A fitted model's guesses for possibly hypothetical materials (not calculations):

orthorhombic TiCu6Zn5 [Cmmm] / ML-r2SCAN / elastic constant (C33): 167 GPa
tetragonal Ca3La2Nb6V3W5 [P4/mmm] / ML-r2SCAN / elastic constant (C33): 83 GPa
hexagonal Ge2B2O5 [P6_322] / ML-r2SCAN / elastic constant (C33): 81 GPa
orthorhombic TiZnInGa [Pmmm] / ML-r2SCAN / elastic constant (C33): 184 GPa
trigonal Bi4SnTe7 [P-3m1] / ML-r2SCAN / elastic constant (C33): 37 GPa
orthorhombic SmMnInSe3 [Pnma] / ML-r2SCAN / elastic constant (C33): 62 GPa
trigonal Sc4Al2CN [P-3m1] / ML-r2SCAN / elastic constant (C33): 202 GPa
Sr3CaZr4O12 [P42/m] / ML-r2SCAN / elastic constant (C33): 299 GPa
rhombohedral Au6Zn12Ga [R-3] / ML-r2SCAN / elastic constant (C33): 163 GPa
tetragonal TiSnTe3Se3 [P4/mmm] / ML-r2SCAN / elastic constant (C33): 79 GPa
orthorhombic Al4InSn3 [Pmmm] / ML-r2SCAN / elastic constant (C33): 78 GPa
Ca2Cu9Zn3 [C222] / ML-r2SCAN / elastic constant (C33): 159 GPa
Sr2AlSiP [P21/m] / ML-r2SCAN+rVV10 / elastic constant (C33): 60 GPa
hexagonal Nb3GaB8 [P6/mmm] / ML-r2SCAN / elastic constant (C33): 332 GPa
DyAlCo3Si2Ge [I4/mmm] / ML-r2SCAN / elastic constant (C33): 246 GPa
monoclinic VMnIr4 [C2/m] / ML-r2SCAN / elastic constant (C33): 491 GPa
tetragonal LaReIn5 [P4/mmm] / ML-r2SCAN / elastic constant (C33): 124 GPa
Sr2MgTe2F2 [P-4m2] / ML-r2SCAN+rVV10 and r2SCAN / elastic constant (C33): 60 GPa
monoclinic AgCF5 [C2/c] / ML-r2SCAN / elastic constant (C33): 30 GPa
trigonal DySi3O [P-3m1] / ML-r2SCAN+rVV10 / elastic constant (C33): 161 GPa
trigonal CaMgPt2Ti2 [P-3m1] / ML-r2SCAN / elastic constant (C33): 112 GPa
tetragonal Ca2Ru2SnSi [P4mm] / ML-r2SCAN / elastic constant (C33): 77 GPa
tetragonal Sc4Co3Al16 [P4/mmm] / ML-r2SCAN / elastic constant (C33): 208 GPa
triclinic C8H10BaN12 [P-1] / ML-r2SCAN+rVV10 / elastic constant (C33): 36 GPa